Learned estimates of DFT results for known or invented materials (not calculations)

At the ML-r²SCAN+rVV10 with HSE06 band edges level, V on Ga's site in InGa2Sb3 [Cc] (remark: further charges may be stable) shows a transition level above valence band (0/-1) of 0.57 eV.